Estimates for ideal, clean interfaces

crystal & method & remark & work of separation [J/m²] \\
\hline
DyH2(111)/VTc(111) interface & ML-predicted r2SCAN+rVV10 & - & 2.7 \\
Ru(0001)/SiS2(100) interface & ML-predicted r2SCAN+rVV10 & this method failed a lab check: work of separation & 2.1 \\